| Crystal | Symmetry | Case | Theory | Remark | Result |
|---|---|---|---|---|---|
| P63/mmc Ti2AlN(0001) on Amm2 BaTiO3(010), fit 3 | - | - | ML-r2SCAN+rVV10 | this method failed a lab check | work of separation 2.55 J/m2 |
| NaMgTiTaO<sub>6</sub> | P2<sub>1</sub> | - | ML-r2SCAN | - | hole effective mass 4.3 mₑ |
| Cr(110) on YVO<sub>4</sub>(110) | - | - | ML-r2SCAN+rVV10 with HSE06 band edges | - | electron barrier height 0.36 eV |
| Pnma PdSi(111) on C2/c Bi2Ti4O11(100) | - | - | ML-r2SCAN+rVV10 with HSE06 band edges | this method failed a lab check | electron barrier height 0.53 eV |
| Ti<sub>3</sub>Ga/SiGe(110) | - | - | ML-r2SCAN | - | interface energy 0.11 J/m2 |
| Ni6AgGa5 | Cmmm | (100) surface | ML-r2SCAN | - | WF 4.75 eV |
| cubic MgAg(110)/TiIn(101) [P4/mmm] | - | - | ML-r2SCAN+rVV10 | this method failed a lab check | work of separation 2.10 J/m2 |
| AgGaTeS | Cc | K<sub>Ga</sub> | an ML model of the study of a defect (r2SCAN+rVV10, against HSE06's band edges) | further charges may be stable | ΔH<sub>f</sub> of the defect at E<sub>F</sub> = E<sub>VBM</sub> + E<sub>g</sub>/2 in its most favorable growth limit 2.78 eV |
| amorphous (HfO<sub>2</sub>)<sub>0.684</sub>(Al<sub>2</sub>O<sub>3</sub>)<sub>0.158</sub>(B<sub>2</sub>O<sub>3</sub>)<sub>0.112</sub>(Lu<sub>2</sub>O<sub>3</sub>)<sub>0.046</sub> | - | - | ML-r2SCAN+rVV10 | a learned potential made the glass | mass density 7.22 g/cm^3 |
| Ag<sub>16</sub>Mg<sub>7</sub>TeO<sub>32</sub> | I-4 | - | ML-PBEsol | - | formation energy from the elements -0.80 eV atom⁻¹ |
| Pd<sub>2</sub>TmZnO<sub>6</sub> | Fm-3m | - | ML-HSE06 | 4f levels left out | predicted band-gap energy 0.00 eV |
| Hf<sub>5</sub>Mg<sub>6</sub>Ag<sub>4</sub>Mo<sub>15</sub> | Pmc2<sub>1</sub> | - | ML-r2SCAN | - | predicted band-gap energy 0.00 eV |